Machine-learning estimates for real and hypothetical materials (not first-principles results):

[ML-r2SCAN] orthorhombic Cu4FeTi2Zr6S3 (space group Cmmm, no. 65): single-crystal elastic constant C66 = 62 GPa
[ML-r2SCAN] orthorhombic PtSnNiCu (space group Cmm2, no. 35): single-crystal elastic constant C66 = 61 GPa
[ML-r2SCAN] tetragonal AlCaPd2Sr (space group P4/nmm, no. 129): single-crystal elastic constant C66 = 25 GPa
[ML-r2SCAN] orthorhombic Ir5Cr3Zn7Se10 (space group Cmme, no. 67): single-crystal elastic constant C66 = 37 GPa